# Approximate values from a learned model for possibly hypothetical materials

ML-r2SCAN+rVV10 with HSE06 band edges gives the ZnF2(110)/Ag2SO4(111) heterojunction, lattice match 2 a VBO (film − the substrate) of -2.82 eV.
ML-r2SCAN+rVV10 with HSE06 band edges gives the RbAu(100)/Cu3TaSe4(100) heterojunction a VBO (film − the substrate) of 1.17 eV.
ML-r2SCAN+rVV10 with HSE06 band edges predicts that the cubic C(100)/SnO2(100) heterojunction has a VBO (film − the substrate) of 2.16 eV.
ML-r2SCAN+rVV10 with HSE06 band edges predicts that the CoAsS(010)/Lu2Sn2O7(110) heterojunction has a VBO (film − the substrate) of 1.79 eV.
ML-r2SCAN+rVV10 with HSE06 band edges predicts that Pnma CaZrO3(001) on I-42d ZnGeP2(110) has a VBO (film − the substrate) of -3.19 eV.
ML-r2SCAN+rVV10 with HSE06 band edges gives the Ag3PSe4(110)/Ba3P14(011) heterojunction a VBO (film − the substrate) of 0.37 eV.
ML-r2SCAN+rVV10 with HSE06 band edges gives the hexagonal MoS2(0001)/AgCuS(001) heterojunction a VBO (film − the substrate) of -0.55 eV.
ML-r2SCAN+rVV10 with HSE06 band edges predicts that the KrF2(112)/CuGaS2(101) heterojunction has a VBO (film − the substrate) of -2.35 eV.